compound	space group	case	method	remark	result
glassy aluminum hafnium yttrium lanthanum oxynitride (Al0.4Hf0.36Y0.12La0.12O1.14N0.36)	-	-	ML-r2SCAN with HSE06's shift	a learned potential made the glass; this method failed a lab check	estimated Tauc band gap 4.12 eV
Rb3VSe2S2	C2	(13-1) surface, from the bulk band edges	ML-HSE06	-	VBM depth below vacuum 4.92 eV
Ra2BiTaO6	C2/m	Bi and Ra on each other's sites, charge: 0	ML-r2SCAN	-	energy cost of swapping two nearby atoms 1.74 eV
BeFeAu2	I4/mmm	(112) surface	ML-RPBE	-	adsorption energy of atomic oxygen at the GGA-RPBE level -0.46 eV